Estimates only: a machine-learned model predicted what each named method would give, and no value below is a calculation or measurement. Some random noise has been added.

Next is Al₂O₃ (0001) (corundum structure) covered first with 10.2 chlorine atoms per square nanometre and then with Rh (111) (remark: not checked against measurements), where surrogate r2SCAN meta-GGA puts the relaxed separation work (lower of the values for leaving the impurity on the film or on the substrate) at 0.36 J/m².
Note on Ag (111) bonded to Ta₂O₅ (100) (B-type pentoxide type) with 1.9e14 atoms/cm² of chlorine in between (remark: this method failed a lab check: a work of adhesion's change between two substrates): relaxed work of separation (impurity left on the energetically preferred surface) with surrogate r2SCAN+rVV10 is about 0.5 J/m².
The surrogate r2SCAN meta-GGA value of the interfacial work of separation for a layer of Fe (110) on a substrate of Ni₂B (101) (CuAl2 type) with 3.9 atoms/nm² of hydrogen sandwiched between them (remark: not checked against measurements) is 3.6 J/m².
With the surrogate r2SCAN+rVV10 functional, the relaxed separation work for HfC (110) (rock salt type) coated with V (110), with manganese at 7.7 atoms per nm² at the boundary (remark: this method has passed no lab check, and failed one on pairs that react) works out to about 5.2 J/m².
Property: interfacial work of separation (both surfaces relaxed, impurity retained by the one that binds it more strongly); system: Cu (001) bonded to Mo₂C (111) (ζ-Fe2N type) with chlorine at an areal density of 4.1 nm^-2 in between (remark: this method has passed no lab check, and failed one on pairs that react); surrogate r2SCAN+rVV10 value: about 1.1 J/m².
The entry for a film of Sr (001) on YSi (010) (CrB type) with a sheet density of 1.3e15 sulfur atoms per cm² at the interface (remark: not checked against measurements) records the surrogate r2SCAN meta-GGA work of separation as 0.1 J/m².
